Estimated by a model fitted to DFT

- P63/mcm Ta5N6(0001) on P63/mmc Tm(0001): ML-estimated r2SCAN+rVV10 separation work 3.27 J/m^2
- I4/m Ti4O5(001) on Fm-3m Cu(100): ML-estimated r2SCAN+rVV10 separation work 1.95 J/m^2
- Fm-3m VN(100) on Fm-3m AgBr(100): ML-estimated r2SCAN+rVV10 (remark: this method failed a lab check: work of separation) separation work 0.83 J/m^2
- cubic HfN(100)/cubic RbGeI3(100): ML-estimated r2SCAN+rVV10 (remark: this method failed a lab check: work of separation) separation work 1.03 J/m^2
- Cr(110)/B-ended rhenium diboride-type ReB2(0001) interface: ML-estimated r2SCAN+rVV10 (remark: this method has passed no lab check, and failed one on pairs that react) ideal work of separation (W_sep) 4.43 J/m^2
- Im-3m Ta(110) on Pm-3m Ti3InN(100): ML-estimated r2SCAN+rVV10 separation work 4.01 J/m^2
- rhombohedral FeBO3(10-14)/cubic RbCl(100): ML-estimated r2SCAN+rVV10 separation work 0.41 J/m^2
- Ce(001)/B-type pentoxide-type Ta2O5(100) interface: ML-estimated r2SCAN+rVV10 (remark: this method failed a lab check: a work of adhesion's change between two substrates) ideal work of separation (W_sep) 1.86 J/m^2
- MAX-phase V2GaC(0001)/spinel Mg2GeO4(111): ML-estimated r2SCAN+rVV10 (remark: this method failed a lab check: work of separation) separation work 3.54 J/m^2
- perovskite Ti3AlC(100)/tetragonal LaOCl(001): ML-estimated r2SCAN+rVV10 (remark: this method failed a lab check: work of separation) separation work 1.03 J/m^2
- cubic LaRu2(111)/tetragonal CuGaS2(103): ML-estimated r2SCAN+rVV10 (remark: this method failed a lab check: work of separation) separation work 2.36 J/m^2
- P-4m2 InGaSb2(100) [zincblende (110)] on F-43m SiC(100): ML-estimated r2SCAN+rVV10 separation work 2.87 J/m^2
- tetragonal Hf3Te2(001)/rock-salt KF(100): ML-estimated r2SCAN+rVV10 (remark: this method failed a lab check: work of separation) separation work 0.22 J/m^2
- fcc Th(100)/hexagonal Nb5N6(10-10): ML-estimated r2SCAN+rVV10 separation work 4 J/m^2
- cubic Nb3Sn(110)/rhombohedral Ga2O3(01-12): ML-estimated r2SCAN+rVV10 (remark: this method failed a lab check: work of separation) separation work 3.29 J/m^2
- perovskite CaSnO3(100)/tetragonal InGaP2(100) [zincblende (110)]: ML-estimated r2SCAN+rVV10 separation work 1.38 J/m^2